Estimated by a model fitted to DFT

* α-Al2O3 [R-3c], interstitial hydrogen paired with an extra, interstitial nickel atom: ML-predicted HSE06 (remark: shallow levels aren't counted) transition level below conduction band (+2/+1) 4.71 eV
* HfZrO4 [Pc], Cd atom occupying a Zr site paired with Ti replacing a Hf atom, an ordered alloy: estimated HSE06 (remark: shallow levels aren't counted) CBM-referenced depth of ε(-3/-4) 0.17 eV
* 4H-SiC [P63mc, hexagonal], defect pair of a vanadium-for-Si substitution and a S-for-Si substitution: ML-HSE (remark: shallow levels aren't counted) (+/0) CTL below the CBM 0.93 eV